A fitted model's guesses for possibly hypothetical materials.

When Ga2Ag10MoPd2 [Pm] is calculated with ML-r2SCAN meta-GGA, the vm is 2.01 km/s. When hexagonal Mg6CoRh2 [P-62m] is calculated with ML-r2SCAN meta-GGA, the vm is 3.27 km/s. We ran ML-r2SCAN+U on GaSiMoO6 [P42nm] and found that its vm is 5.69 km/s. When Y8Sc12Ni10Ir5 [P3m1] is calculated with ML-r2SCAN meta-GGA, the vm is 2.38 km/s. When orthorhombic Y2ScPtGa3Si2 [Amm2] is calculated with ML-r2SCAN meta-GGA, the vm is 3.00 km/s. We ran ML-r2SCAN meta-GGA on tetragonal Ba2CuPtPb [P4/nmm] and found that its vm is 1.50 km/s. We ran ML-r2SCAN meta-GGA on rhombohedral Rb2CdCr2O8 [R-3m] and found that its vm is 2.37 km/s. When triclinic Sm2(SeO3)3 [P-1] is calculated with ML-r2SCAN meta-GGA, the vm is 2.49 km/s. We ran ML-r2SCAN+U on DyCo3Ge4N12 [Im-3] and found that its vm is 4.95 km/s. When MnInSb [Cmcm] is calculated with ML-r2SCAN+rVV10, the vm is 2.22 km/s. When PtAuBi6 [R-3] is calculated with ML-r2SCAN+rVV10, the vm is 1.154 km/s. When NiCu2GaP4 [Pmn21] is calculated with ML-r2SCAN+rVV10, the vm is 3.44 km/s.